# Surrogate-model predictions for known or invented materials (not calculations)

| Crystal | Functional | Remark | Work of separation W_sep [J m⁻²] |
|---|---|---|---|
| R-3c AlF3(01-12) on P-3m1 CaMg2N2(10-11) | ML-r2SCAN+rVV10 | this method failed a lab check | 0.67 |
| KMgF3 (110) (Pm-3m) on a MnTe (0001) (P63/mmc) substrate | ML-r2SCAN+rVV10 | this method failed a lab check | 0.33 |
| F-43m CuBr(110) on I4/mmm Sr2TiO4(001) | ML-r2SCAN+rVV10 | this method failed a lab check | 0.69 |
| Bi3Se4 (0001) (R-3m) on a LaTaO4 (001) (P21/c) substrate | ML-r2SCAN+rVV10 | this method failed a lab check | 0.37 |
| Ibam SiS2(110) on Fm-3m SrTe(100) | ML-r2SCAN+rVV10 | this method failed a lab check | 0.17 |
| KF (100) (Fm-3m) on a CdO (100) (Fm-3m) substrate | ML-r2SCAN+rVV10 | this method failed a lab check | 0.50 |
| C2221 Y3TaO7(110) on R-3m CuAlO2(01-12) | ML-r2SCAN+rVV10 | this method failed a lab check | 1.36 |
| Al (110) (Fm-3m) on a K3AuO (110) (Pm-3m) substrate | ML-r2SCAN+rVV10 | this method failed a lab check | 0.96 |
| BAs (111)B (F-43m) on a TiN (100) (Fm-3m) substrate | ML-r2SCAN+rVV10 | this method failed a lab check | 1.63 |
| P42/mnm MoO2(100) on F-43m GaN(110) | ML-r2SCAN+rVV10 | this method failed a lab check | 1.44 |
| SrMg (111) (Pm-3m) on a PdSi (111) (Pnma) substrate | ML-r2SCAN+rVV10 | this method failed a lab check | 2.44 |
| LaGaO3 (001) (Pnma) on a CuInSe2 (110) (I-42d) substrate | ML-r2SCAN+rVV10 | this method failed a lab check | 1.08 |
| Pnma LaScO3(001) on I-42d CuGaS2(101) | ML-r2SCAN+rVV10 | this method failed a lab check | 1.09 |
| GaS (0001) (P63/mmc) on a PtCoO2 (0001) (R-3m) substrate | ML-r2SCAN+rVV10 | this method failed a lab check | 1.95 |
| K3OI (110) (Pm-3m) on an AlGa3N4 (010) (Cm) [wurtzite (11-20)] substrate | ML-r2SCAN+rVV10 | this method failed a lab check | 0.48 |
| HfRu (100) (Pm-3m) on a CdSe (110) (F-43m) substrate | ML-r2SCAN+rVV10 | this method failed a lab check | 2.28 |
| YTaO4 (001) (P2/c) on an InS (010) (Pnnm) substrate | ML-r2SCAN+rVV10 | this method failed a lab check | 1.08 |
| Pm-3m Ba3SnO(110) on P63/mmc Ru(0001) | ML-r2SCAN+rVV10 | this method failed a lab check | 1.46 |
| Na (110) (Im-3m) on a CdP2 (100) (Pna21) substrate | ML-r2SCAN+rVV10 | this method failed a lab check | 0.75 |
| NbN (100) (Fm-3m) on an InP (100) (F-43m) substrate | ML-r2SCAN+rVV10 | this method failed a lab check | 1.34 |
| Ge3N4 (10-10) (P31c) on a TiO2 (100) (P42/mnm) substrate | ML-r2SCAN+rVV10 | this method failed a lab check | 1.33 |
| C2/c Cu6Sn5(100) on Pnnm InS(100) | ML-r2SCAN+rVV10 | this method failed a lab check | 0.80 |
| Pt (100) (Fm-3m) on a LiRhO2 (10-14) (R-3m) substrate | ML-r2SCAN+rVV10 | this method failed a lab check | 2.40 |
| Nb4O5 (100) (P42/nmc) on a BaMg2Bi2 (0001) (P-3m1) substrate | ML-r2SCAN+rVV10 | this method failed a lab check | 1.87 |